Neural-network predictions for real and hypothetical materials (not simulated directly):

Calculations on Sn₂P₂SeS₆ in I4̄ with ML-r2SCAN (remark: without LO-TO splitting) yield a top optical phonon of 554 cm⁻¹.
With ML-r2SCAN+U, we obtain for Mo3(PO4)4 in P21/c (remark: without LO-TO splitting) a top optical phonon of 1256 cm⁻¹.
Calculations on LiAgHgGeS4 in Pc with ML-r2SCANh (remark: without LO-TO splitting) yield a top optical phonon of 420 cm⁻¹.
With ML-r2SCAN, we obtain for La₂ScAlO in P4/mmm (remark: without LO-TO splitting) a top optical phonon of 384 cm⁻¹.